Learned estimates of DFT results for real and hypothetical materials.

## two-layer ThTe slab
ML-r²SCAN+rVV10 results
remark: this method failed a lab check
separation work: 0.411 J m⁻²

## amorphous La0.6Al0.4O0.91N0.39 on 3C-SiC
ML-r²SCAN with hybrid band edges results
remark: a learned potential made the glass; this method failed a lab check
electron tunneling barrier: 1.99 eV

## amorphous Si0.65La0.2Ti0.15O1.9
ML-HSE06 results
remark: a learned potential made the glass
predicted band gap including tail states: 4.87 eV

## Ba4Ge3Mg4Sn in P1, No. 1, at 300 K
ML-r2SCAN results
lattice thermal conductivity without isotope scattering: 1.63 W/m-K

## MgBr2 (0001) deposited on cubic ZrO2 (111)
ML-r²SCAN+rVV10 with HSE06 band edges results
valence band offset (film relative to the substrate): -0.17 eV

## amorphous Zr0.56Hf0.26Ge0.18O2
ML-r²SCAN+rVV10 results
remark: a learned potential made the glass
formation energy E_f: -3.34 eV per atom

## Sn3Nd2Te6 in R-3m, neutral Sn vacancy, Sn-rich
ML-r²SCAN+rVV10 results
formation energy: 0.53 eV

## ZnGa4Cu2NiAg2 in P4/mmm, neutral Ni vacancy, Ni-rich
ML-r2SCAN results
formation energy: 0.74 eV

## AgCaCeS3 in Cmcm, No. 63
ML-r2SCAN results
predicted VBM–CBM gap: 0.75 eV

## Bi25GaO39 in P1, No. 1
ML-r²SCAN+rVV10 results
predicted VBM–CBM gap: 2.60 eV

## LaGa0.75Sc0.25O3/KTaO3 on AgNbO3(001)
an ML model of a dielectric-dependent hybrid with spin–orbit coupling results
remark: this method failed a lab check
valence band offset (first layer relative to the second layer): 0.15 eV

## AgCd4GaK3S9Se3Y3 in P3, No. 143
ML-r2SCAN results
enthalpy of formation: -1.41 eV per atom

## K2Al2O(OH)6 in Aea2
ML-HSE06 results
predicted VBM–CBM gap: 6.38 eV

## amorphous Si65Sc35 oxide
an ML model of a learned potential results
dens.: 2.65 g cm⁻³

## La3NaO10SbTa in Pbcm, No. 57
ML-HSE06 results
predicted VBM–CBM gap: 4.89 eV

## AlPd2Sr in Pmmn, No. 59
ML-r2SCAN results
bare plasma frequency ωpl: 4.72 eV

## amorphous SiN (atomic ratio Si:N = 80:20, mass density 2.250 g cm⁻³)
ML-r²SCAN+rVV10 results
remark: a learned potential made the glass
formation energy E_f: -0.09 eV per atom

## FLa3O12Sn3Sr2 in P63/m, No. 176, at 300 K
ML-r2SCAN results
lattice thermal conductivity without isotope scattering: 2.49 W/m-K

## Re impurity in Ta at T = 600 K
ML-r2SCAN results
intergranular segregation free energy: -0.15 eV

## amorphous Ge0.34As0.19Te0.15Se0.32
ML-r²SCAN+rVV10 results
remark: a learned potential made the glass
formation energy E_f: -0.04 eV per atom

## Be2Cr7MoTa14Ti7 in P-3m1, No. 164
ML-r2SCAN results
predicted VBM–CBM gap: 0.00 eV

## amorphous Si0.12As0.21Te0.25Se0.42
ML-r2SCAN results
remark: a learned potential made the glass
DC dielectric constant: 11.9

## BaHfS4Zn in Fdd2, No. 43, arsenic on the sulfur site
ML-HSE06 results
remark: further charges may be stable
(0/-1) defect level above the top of the valence band: 1.33 eV

## amorphous aluminum hafnium oxynitride (Hf/(Al+Hf) = 0.33, N/(N+O) = 0.23)
ML-r²SCAN+rVV10 results
remark: a learned potential made the glass
formation energy E_f: -2.91 eV per atom